{"compound": "BeSiAsP (010) surface", "space_group": "Cc", "method": "ML-r2SCAN", "VBM depth below vacuum [eV]": 5.58}
{"compound": "GaAs (112̄0) surface", "space_group": "P6₃mc", "method": "ML-r2SCAN+rVV10", "VBM depth below vacuum [eV]": 5.19}
{"compound": "Pb₂Y₃SbTe₈ (110) surface", "space_group": "C2/m", "method": "ML-r2SCAN+rVV10", "VBM depth below vacuum [eV]": 5.15}
{"compound": "Mg₄Ti₃O₁₀ (111̄) surface", "space_group": "C2", "method": "ML-r2SCAN", "VBM depth below vacuum [eV]": 6.49}
{"compound": "CuVO₃F (010) surface", "space_group": "P1̄", "method": "ML-r2SCAN+U", "VBM depth below vacuum [eV]": 7.79}
{"compound": "Sr₄Ta₂TiAlN₈ (001) surface", "space_group": "P1̄", "method": "ML-r2SCAN", "VBM depth below vacuum [eV]": 2.55}
{"compound": "TiZn₃In₂TeO₇ (111) surface", "space_group": "C222₁", "method": "ML-r2SCAN", "VBM depth below vacuum [eV]": 5.79}
{"compound": "KPdF4", "space_group": "P4/nmm", "system": "(001) surface", "method": "ML-r2SCAN", "VBM depth below vacuum [eV]": 5.98}
{"compound": "LiBiS2", "space_group": "I41/amd", "system": "(101) surface", "method": "ML-r2SCAN+rVV10", "VBM depth below vacuum [eV]": 5.13}
{"compound": "Ga7BN8", "space_group": "Cm", "system": "(010) surface", "method": "ML-r2SCAN+rVV10", "VBM depth below vacuum [eV]": 5.63}
{"compound": "Ba₂Br₃F₁₃ (11̄1) surface", "space_group": "P1̄", "method": "ML-r2SCAN", "VBM depth below vacuum [eV]": 7.76}
{"compound": "Ag₂S (210) surface", "space_group": "Pnma", "method": "ML-r2SCAN+rVV10", "VBM depth below vacuum [eV]": 5.52}
{"compound": "K₃Sc₂US₆ (131) surface", "space_group": "C2/m", "method": "ML-r2SCAN", "VBM depth below vacuum [eV]": 2.46}
{"compound": "BaMo₂O₆ (010) surface", "space_group": "Pnma", "method": "ML-r2SCAN", "VBM depth below vacuum [eV]": 3.74}
{"compound": "Ca₂Zn₃P₂O₂ (114) surface", "space_group": "I4/mmm", "method": "ML-r2SCAN", "VBM depth below vacuum [eV]": 3.83}
{"compound": "CeZrS4", "space_group": "P21/c", "system": "(10-1) surface", "method": "ML-PBEsol", "VBM depth below vacuum [eV]": 6.07}
{"compound": "LiGa₂F₇ (110) surface", "space_group": "Cmmm", "method": "ML-r2SCAN", "VBM depth below vacuum [eV]": 10.02}
{"compound": "Mg₁₅ZnS₁₆ (001) surface", "space_group": "P4̄2m", "method": "ML-r2SCAN+D4", "VBM depth below vacuum [eV]": 6.45}
{"compound": "FeNbO₂F₄ (101̄) surface", "space_group": "C2", "method": "ML-r2SCAN+U+rVV10", "VBM depth below vacuum [eV]": 8.89}
{"compound": "NaNbN₂ (101) surface", "space_group": "I4̄2d", "method": "ML-r2SCAN", "VBM depth below vacuum [eV]": 3.70}
{"compound": "RbKSi₆As₆ (111̄) surface", "space_group": "Pm", "method": "ML-r2SCAN+rVV10", "VBM depth below vacuum [eV]": 4.03}
{"compound": "Cs₂RbBi₂NbV₂O₁₂ (010) surface", "space_group": "C2/c", "method": "ML-PBEsol", "VBM depth below vacuum [eV]": 5.03}
{"compound": "CuZrTiO5", "space_group": "P212121", "system": "(011) surface", "method": "ML-r2SCAN", "VBM depth below vacuum [eV]": 6.33}
{"compound": "MgAl₂SiC₃ (110) surface", "space_group": "Pmmn", "method": "ML-r2SCAN", "VBM depth below vacuum [eV]": 4.13}
{"compound": "SmLu₃S₆ (111) surface", "space_group": "C2/m", "method": "ML-r2SCAN", "remark": "4f levels left out", "VBM depth below vacuum [eV]": 6.02}
{"compound": "KBaS₄ (110) surface", "space_group": "P4/nbm", "method": "ML-r2SCAN", "VBM depth below vacuum [eV]": 4.11}
{"compound": "CrScF4", "space_group": "I4/mcm", "system": "(001) surface", "method": "ML-r2SCAN", "VBM depth below vacuum [eV]": 4.28}
{"compound": "Li₆Mg₁₉ZnSb₂O₂₈ (023) surface", "space_group": "P1̄", "method": "ML-r2SCAN", "VBM depth below vacuum [eV]": 5.13}
{"compound": "AgAlSe2", "space_group": "I-42d", "system": "(110) surface", "method": "ML-r2SCAN+rVV10", "VBM depth below vacuum [eV]": 6.10}
{"compound": "TmB₃O₆ (100) surface", "space_group": "C2/c", "method": "ML-r2SCAN", "remark": "4f levels left out", "VBM depth below vacuum [eV]": 7.15}
{"compound": "ScBiFe₂O₆ (121̄) surface", "space_group": "P2₁/m", "method": "ML-r2SCAN", "VBM depth below vacuum [eV]": 5.52}
{"compound": "AlTiTaO6", "space_group": "Pnc2", "system": "(100) surface", "method": "ML-r2SCAN+rVV10", "VBM depth below vacuum [eV]": 7.81}